Crystal, Symmetry, Case, Functional, Remark, Result
Pm-3m FeNi3(110) on P-4m2 InGaP2(100) [zincblende (110)], -, -, ML-r2SCAN+rVV10 with HSE06 band edges, this method failed a lab check, n-type SBH 0.9 eV
Ca2MgBi2, P2_1/c, "Eu-on-Bi substitution, in the growth limit that most favours this defect", ML-r2SCAN+rVV10 with HSE06 band edges, further charges may be stable, defect formation energy E^f for a mid-gap Fermi level 2.0 eV
amorphous HfAlLaOx (Hf:Al:La = 43:41:16), -, -, ML-r2SCAN with HSE06's shift, a learned potential made the glass; this method failed a lab check, estimated band gap energy by the Tauc method 5.8 eV
La3YRh2, C2/m, -, ML-DFT (r2SCAN), -, estimated bandgap energy 0.0 eV